| Formula | Theory | Remark | Conduction-band offset (second layer minus the first layer) [eV] |
|---|---|---|---|
| In0.5625Al0.4375As0.8125Sb0.1875/AlxGa1−xSb (x = 0.6875) heterojunction, strained to GaSb (001) | ML-HSE06 + spin-orbit coupling | this method failed a lab check | 0.85 |
| MgS0.125Se0.0625Te0.8125/MgTe heterojunction, strained to Zn0.1875Cd0.8125Te (001) | ML-HSE06 + spin-orbit coupling | this method failed a lab check | 0.24 |